{"formula": "Li2CaSnS4", "sg": "I-42m", "xc": "ML-r²SCAN", "predicted band gap [eV]": 2.93}
{"formula": "MgCo₂S₄(100)", "sg": "C2/m", "xc": "an ML model of the study of adsorption in HSE06+D4 (starting from r²SCAN+rVV10's structures)", "adsorption energy of S by HSE06+D4 [eV]": 0.03}
{"formula": "Al₅CdSi₃Te₇", "sg": "P1", "xc": "ML-r²SCAN+rVV10", "shear modulus [GPa]": 18.7}
{"formula": "a-Al₂O₃–HfO₂–PbO (51.5 mol% Al₂O₃, 25.8 mol% HfO₂, 22.7 mol% PbO)", "xc": "ML-r²SCAN with HSE06's shift", "remark": "a learned potential made the glass; this method failed a lab check", "predicted Tauc gap [eV]": 4.43}
{"formula": "BaSnGe₃O₉", "sg": "P6̄c2", "xc": "ML-r²SCAN", "shear modulus [GPa]": 42.1}
{"formula": "CaSi2N2", "sg": "R-3m", "xc": "ML-HSE", "formation energy [eV per atom]": -0.74}
{"formula": "WCrCoIr", "sg": "Pmmm", "case": "(010) surface", "xc": "ML-r²SCAN", "surface energy [J/m²]": 2.84}
{"formula": "C₁₆H₂₀N₂OS", "sg": "P1̄", "xc": "ML-r²SCAN+rVV10, quasi-harmonic to first order", "mean linear thermal expansion at 300 K by r2SCAN [10⁻⁶/K]": 23.6}